Estimated by a model fitted to DFT

According to ML-DFT-HSE06, the Ga–K complex (Ga_Al–K_Al) in alpha-aluminum(III) oxide (R-3c) (remark: shallow levels aren't counted) has a transition level below conduction band (-2/-4) of 0.01 eV.
According to ML-predicted DFT-HSE06, the Cl–Cl complex (Cl_O–Cl_i) in wurtzite beryllium monoxide (remark: shallow levels aren't counted) has a transition level above valence band (+1/0) of 4.73 eV.
At the ML-predicted DFT-HSE06 level, As diffusing interstitially in rhombohedral lanthanum aluminium oxide (singly negative) shows a migration barrier of 0.92 eV.
According to estimated DFT-HSE06, Te on O's site next to a vacancy of O in monoclinic HfO2 (P21/c) (remark: shallow levels aren't counted) has a transition level above valence band (+2/+1) of 4.14 eV.
At the ML-estimated DFT-r2SCAN level, S diffusing interstitially in bixbyite scandium sesquioxide (doubly positive) shows a migration barrier of 1.55 eV.
According to ML-DFT-HSE06, the Re–Ni complex (Re_Mo–Ni_i) in 2H-moly disulfide (P63/mmc) has a binding energy (positive if they attract) (Re_Mo(0) + Ni_i(0) → Re_Mo–Ni_i(0)) of 0.09 eV.
At the ML-DFT-r2SCAN level, Nb migration by the vacancy mechanism in SiC (P63mc) (4H, on C's site, paired with a vacancy of C, charge +2) shows a migration barrier of 5.78 eV.
According to ML-predicted DFT-HSE06, the In–Mn complex (In_Si–Mn_i) in Si (elemental silicon) has a binding energy (positive if they attract) (between neutral defects) of 1.54 eV.
At the estimated DFT-HSE06 level, Al on Hf's site next to interstitial Co in HfZrO4 (Pc) (an ordered alloy) (remark: shallow levels aren't counted) shows a transition level above valence band (+3/+2) of 1.07 eV.
At the ML-predicted DFT-HSE06 level, the Ca–Na complex (Ca_Zr–Na_i) in monoclinic zirconium(IV) oxide (remark: shallow levels aren't counted) shows a transition level above valence band (+1/-1) of 1.08 eV.
At the ML-estimated DFT-HSE06 level, the Hf–Se complex (Hf_Zr–Se_O) in zircon-type ZrSiO4 (remark: shallow levels aren't counted) shows a transition level above valence band (+3/+2) of 0.35 eV.
At the ML-DFT-HSE06 level, the Al–As complex (Al_Sn–As_O) in rutile tin(IV) oxide (P42/mnm) shows a binding energy (positive if they attract) (between neutral defects) of 2.17 eV.
According to ML-estimated DFT-r2SCAN, V_Te-mediated S_Te diffusion in ZnTe (zinc telluride) (doubly negative) has a migration barrier of 2.19 eV.
According to ML-estimated DFT-HSE06, the Ga–Sn complex (Ga_Al–Sn_Al) in AlN (aluminium nitride) has a binding energy (positive if they attract) (between neutral defects) of 0.01 eV.
At the surrogate DFT-HSE06 level, the Ag–Zn complex (Ag_Ga–Zn_Ga) in GaN (gallium mononitride) shows a binding energy (positive if they attract) (between neutral defects) of 0.54 eV.
At the ML-DFT-HSE06 level, Na on La's site next to Se on O's site in hexagonal La2O3 (P-3m1) (remark: shallow levels aren't counted) shows a transition level below conduction band (+2/0) of 3.71 eV.
According to surrogate DFT-r2SCAN, Nb migration by the vacancy mechanism in BN (F-43m) (zinc-blende, on B's site, paired with a vacancy of B, charge -1) has a migration barrier of 3.8 eV.
According to ML-estimated DFT-HSE06, the vacancy–C complex (V_Si–C_i) in zinc-blende Si0.5Ge0.5 (F-43m) (ordered alloy phase) has a binding energy (positive if they attract) (between neutral defects) of 2.43 eV.
At the surrogate DFT-HSE06 level, the C–Se complex (C_Si–Se_O) in low quartz (silicon(IV) oxide) (remark: shallow levels aren't counted) shows a transition level above valence band (+1/0) of 1.94 eV.
At the ML-estimated DFT-HSE06 level, the C–Zr complex (C_N–Zr_Si) in beta-trisilicon tetranitride shows a binding energy (positive if they attract) (C_N(0) + Zr_Si(0) → C_N–Zr_Si(0)) of -0.44 eV.
At the surrogate DFT-HSE06 level, the Be–Sr complex (Be_Ga–Sr_Ga) in monoclinic gallium sesquioxide (remark: shallow levels aren't counted) shows a transition level above valence band (+1/0) of 0.68 eV.
At the ML-estimated DFT-HSE06 level, the Na–W complex (Na_Cu–W_Cu) in cuprite red copper oxide shows a binding energy (positive if they attract) (between neutral defects) of 0.12 eV.
According to ML-predicted DFT-HSE06, Se on P's site next to Sn on Ga's site in zinc-blende GaP (F-43m) has a binding energy (positive if they attract) (Se_P(+1) + Sn_Ga(+1) → Se_P–Sn_Ga(+2)) of -0.57 eV.
According to estimated DFT-HSE06, the Zr–vacancy complex (Zr_Ga–V_Ga) in GaSb (gallium(III) antimonide) (remark: shallow levels aren't counted) has a transition level above valence band (0/-1) of 0.11 eV.
At the ML-estimated DFT-HSE06 level, the Cu–I complex (Cu_Zn–I_O) in ZnO (zinc monoxide) shows a binding energy (positive if they attract) (Cu_Zn(+1) + I_O(+1) → Cu_Zn–I_O(+2)) of 0.56 eV.
According to ML-predicted DFT-HSE06, the C–Cl complex (C_Zn–Cl_Se) in ZnSe (zinc monoselenide) has a binding energy (positive if they attract) (C_Zn(0) + Cl_Se(+1) → C_Zn–Cl_Se(+1)) of 0.93 eV.
According to estimated DFT-HSE06, the Ca–vacancy complex (Ca_Mg–V_O) in MgO (magnesium monoxide) (remark: shallow levels aren't counted) has a transition level above valence band (+1/0) of 3.8 eV.
According to estimated DFT-HSE06, the As–Hf complex (As_C–Hf_C) in C (carbon) (Fd-3m) (remark: shallow levels aren't counted) has a transition level above valence band (0/-1) of 4.76 eV.
At the surrogate DFT-HSE06 level, the C–F complex (C_B–F_As) in cubic boron monoarsenide shows a binding energy (positive if they attract) (Fermi level at the conduction band's bottom) of 2.19 eV.
According to ML-predicted DFT-r2SCAN, Ar diffusing interstitially in zircon-type hafnium(IV) silicate (net charge 0) has a migration barrier of 0.17 eV.
At the estimated DFT-HSE06 level, the Ag–C complex (Ag_Si–C_N) in Si2N2O (disilicon dinitride oxide) (Cmc21) shows a binding energy (positive if they attract) (between neutral defects) of 1.39 eV.
According to surrogate DFT-HSE06, the N–Ni complex (N_O–Ni_i) in c-diindium trioxide has a binding energy (positive if they attract) (N_O(-1) + Ni_i(+2) → N_O–Ni_i(+1)) of 1.53 eV.